Machine-learning estimates, not calculations

| formula | space group | case | functional | remark | result |
|---|---|---|---|---|---|
| C | Fd-3m | titanium–carbon defect pair (Ti_C–C_i) | ML-estimated HSE06 | shallow levels aren't counted | transition level above valence band (+2/+1) 1.1 eV |
| rutile TiO2 | P4_2/mnm | gallium–germanium defect pair (GaTi–GeTi) | ML-HSE06 | shallow levels aren't counted | transition level above valence band (0/-1) 0.34 eV |
| monoclinic HfO2 | P21/c | Sc on Hf's site next to Ta on Hf's site | estimated HSE06 | shallow levels aren't counted | transition level above valence band (0/-1) 4.79 eV |
| diamond cubic Si | Fd-3m | germanium–vacancy pair (GeSi–VSi) | ML-predicted HSE06 | - | binding energy (positive if they attract) (Ge_Si(0) + v_Si(0) → Ge_Si–v_Si(0)) 0.43 eV |
| 4H-SiC | P63mc | Ga on C's site next to P on Si's site | surrogate HSE06 | shallow levels aren't counted | transition level above valence band (+1/0) 0.72 eV |
| ZrO2 | P42/nmc | Ge migration by the interstitial mechanism, tetragonal, charge +4 | estimated HSE06 | - | migration barrier 2.46 eV |
| wurtzite GaN | - | barium–beryllium defect pair (BaGa–BeGa) | ML-predicted HSE06 | shallow levels aren't counted | transition level above valence band (+1/0) 0.39 eV |
| α-quartz GeO2 | P3_121 | tellurium–vacancy defect pair (TeO–VO) | ML-estimated HSE06 | shallow levels aren't counted | transition level above valence band (+4/+3) 0.55 eV |
| HfZrO4 | Pc | lanthanum–vacancy defect pair (LaHf–VZr), ordered mixed crystal | ML-HSE06 | - | binding energy (positive if they attract) (La_Hf(-1) + v_Zr(-4) → La_Hf–v_Zr(-5)) -0.12 eV |
| alpha-quartz SiO2 | P3_221 | bromine–magnesium defect pair (BrO–MgSi) | surrogate HSE06 | shallow levels aren't counted | transition level above valence band (0/-1) 2.61 eV |
| wurtzite AlN | P6_3mc | vacancy–manganese defect pair (V_N–Mn_i) | ML-HSE06 | - | binding energy (positive if they attract) (v_N(+1) + Mn_i(0) → v_N–Mn_i(+1)) 1.55 eV |
| zinc-blende SiGe | - | boron–nitrogen defect pair (B_Si–N_i), ordered mixed crystal | estimated HSE06 | - | binding energy (positive if they attract) (Fermi level at the valence band's top) 0.94 eV |
| cubic ZnTe | - | titanium–lithium defect pair (Ti_Zn–Li_i) | estimated HSE06 | - | binding energy (positive if they attract) (Ti_Zn(+1) + Li_i(+1) → Ti_Zn–Li_i(+2)) -0.23 eV |
| β-Ga2O3 | C2/m | B on Ga's site next to interstitial O | estimated HSE06 | - | binding energy (positive if they attract) (between neutral defects) 0.78 eV |
| α-Al2O3 | - | tin–fluorine defect pair (Sn_Al–F_i) | ML-predicted HSE06 | shallow levels aren't counted | transition level above valence band (+1/0) 1.25 eV |
| zircon-type HfSiO4 | - | aluminum–scandium defect pair (AlSi–ScHf) | estimated HSE06 | - | binding energy (positive if they attract) (between neutral defects) 0.47 eV |
| 2H-WS2 | - | lanthanum–lanthanum defect pair (LaW–LaW) | ML-estimated HSE06 | - | binding energy (positive if they attract) (between neutral defects) 1.34 eV |
| NiSi | Pnma | Mn migration by the vacancy mechanism, orthorhombic, on Si's site, paired with a vacancy of Si | ML-predicted r2SCAN | - | migration barrier 1.72 eV |
| beta-Si3N4 | - | aluminum–zirconium defect pair (AlSi–ZrSi) | surrogate HSE06 | - | binding energy (positive if they attract) (Al_Si(0) + Zr_Si(0) → Al_Si–Zr_Si(0)) 0.07 eV |
| cubic Y2O3 | Ia-3 | indium–strontium defect pair (InY–SrY) | surrogate HSE06 | shallow levels aren't counted | transition level above valence band (-1/-3) 5.56 eV |
| cubic Sc2O3 | - | silicon–tin defect pair (SiO–SnSc) | surrogate HSE06 | shallow levels aren't counted | transition level above valence band (+7/+5) 1.59 eV |
| YOF | R-3m | Sn migration by the interstitial mechanism, rhombohedral, charge +2 | ML-predicted HSE06 | - | migration barrier 1.87 eV |
| CuAu-I ordered InGaAs2 | P-4m2 | Zn on Ga's site next to interstitial Be, an ordered alloy | ML-predicted HSE06 | - | binding energy (positive if they attract) (Zn_Ga(-1) + Be_i(+2) → Zn_Ga–Be_i(+1)) 0.87 eV |
| diamond-cubic Ge | - | gold–indium defect pair (AuGe–InGe) | ML-predicted HSE06 | - | binding energy (positive if they attract) (Fermi level at mid-gap) 0.49 eV |